Approximate values from a learned model for known or invented materials.

Nb2Al3GaCu4S12 (space group Imm2), (100) surface by ML-r2SCAN meta-GGA → surface energy 0.55 J/m²
CdTe(001)/Ag3Sb interface by ML-r2SCAN with HSE06 band edges (remark: this method failed a lab check) → electron barrier 0.42 eV
AlAs(110)/Y3Al5O12(110) heterojunction by ML-r2SCAN+rVV10 with HSE06 band edges → valence offset (film less substrate) 3.33 eV
ScLa3O6(10-11) surface (space group R-3, no. 148), from the bulk band edges by ML-r2SCAN meta-GGA → ionization potential 4.64 eV
IrNi2Fe2(310) surface (space group I4/mmm, no. 139) by ML-r2SCAN meta-GGA → adsorption energy of H by r2SCAN -0.73 eV
Zr4LiCs3Se8 (space group P2/c, no. 13), Zr_i diffusion, ion charge: 1, path: the easiest by ML-HSE06 on a learned potential's paths → migration barrier 1.06 eV
Fe3Ni8 (space group C2/m), (51-1) surface by ML-r2SCAN meta-GGA → work function 4.96 eV
Bi4IrO9 (space group #146), interchange of one Ir atom and one Bi atom, charge: 0 by ML-r2SCAN meta-GGA → energy to exchange two nearby atoms 1.88 eV
WO3 (space group Pbcm, no. 57), antimony incorporated on the tungsten sublattice (SbW) by an ML model of the study of a defect (r2SCAN, against HSE06's band edges) (remark: further charges may be stable) → defect's formation energy in mid-gap, under the growth that favours it 1.09 eV
Bi2Al4O9(100) covered by ZrH2(101) by ML-r2SCAN+rVV10 (remark: this method failed a lab check) → work of separation 0.65 J/m²
BaS(100) covered by NbRu(111) by ML-r2SCAN+rVV10 (remark: this method failed a lab check) → work of separation 1.60 J/m²
BP(110)/Rh interface by ML-r2SCAN meta-GGA → interface energy 0.09 J/m²
KGe3As3 (space group Pbam, no. 55) by ML-r2SCAN meta-GGA → hole mass 0.75 m_e
amorphous Ge–Te–Se–S (18 at.% Ge, 66 at.% Te, 9 at.% Se and 7 at.% S) by ML-r2SCAN+D3 (remark: a learned potential made the glass) → estimated gap without tail states 1.05 eV
body-centered cubic Nb, Ga at infinite dilution by ML-r2SCAN meta-GGA → heat of solution from its element -0.79 eV
Mg2SnGeP4 (space group I-4), N on Sn's site by ML-DD-RSH-CAM (remark: further charges may be stable) → transition level above valence band (+1/0) 1.18 eV